Rough figures, taken from calculations and perturbed at random

* bixbyite Y2O3, Zr_Y-H_i pair: approximate HSE06 binding energy (attraction positive) for Zr_Y(-1) + H_i(-1) → Zr_Y–H_i(-2) 0.11 eV
* hexagonal La2O3, Al_La-Al_La pair: approximate HSE06 binding energy (positive if they attract) (Al_La(0) + Al_La(+1) → Al_La–Al_La(+1)) 0.55 eV
* cubic diamond (C), Sn on the C sublattice in the first coordination shell of the C monovacancy: approximate HSE06 energy of the 0/-1 transition below the conduction band bottom 2.67 eV
* wurtzite GaN, interstitial Fe, q = +1, unpaired electrons: 3: approximate r2SCAN long-range migration barrier (within the (0 0 1) plane) 0.83 eV
* α-quartz SiO2, complex of C at a Si site and a Sn atom occupying a Si site: approximate HSE06 (remark: the host may rearrange around C_Si–Sn_Si(-1); the host may rearrange around C_Si–Sn_Si(-2)) -1/-2 charge-state transition energy above the VBM 5.83 eV
* monoclinic HfO2, Ba substituting for Hf next to the S_O substitutional defect: approximate HSE06 (remark: the host may rearrange around Ba_Hf(0)) binding energy of the neutral pair 3.07 eV
* β-Si3N4, B_Si-B_Si complex: approximate HSE06 (remark: the host may rearrange around B_Si–B_Si(0)) neutral binding energy 0.74 eV
* zinc-blende GaAs, Ga_As-Mg_Ga complex: approximate HSE06 pair binding energy (Ga_As(-1) + Mg_Ga(-1) → Ga_As–Mg_Ga(-2)) -0.11 eV
* silicon, nearest-neighbour pair of the Zn-on-Si substitution and the H interstitial: approximate HSE06 (remark: at or just beyond a band edge in HSE06) transition level above valence band (+1/0) -0.26 eV
* cubic ZnS, V_Zn vacancy: approximate HSE06 ε(0/-2) above the valence band maximum 1.09 eV
* theta-Al2O3 in C2/m, Si_Al-V_Al complex: approximate HSE06 (remark: the host may rearrange around Si_Al–v_Al(+2); the host may rearrange around v_Al(+1)) stabilization energy of the pair in Si_Al(+1) + v_Al(+1) → Si_Al–v_Al(+2) -0.84 eV
* zinc-blende CdTe, one As atom in place of a host Te atom in the first coordination shell of the P_Te substitutional defect: approximate HSE06 charge-neutral pair binding energy 0.22 eV